# ML estimates for materials that may not exist

- Zr4Zn3Ge8Rh (Immm, orthorhombic), (001) slab: ML-r2SCAN meta-GGA surface energy γ 1.1 J/m^2
- Ca2PtTeO6 (C2/m, monoclinic), (010) slab, from the bulk band edges: ML-r2SCAN meta-GGA IP 4.6 eV
- a-Bi49H34N6C11 (2.254 g/cm3): ML-r2SCAN meta-GGA (remark: a learned potential made the glass) static relative permittivity 23
- Ba3TaAs3O (Pnma, orthorhombic), at 300 K: ML-r2SCAN+rVV10 monoisotopic lattice thermal conductivity 2.1 W/(m·K)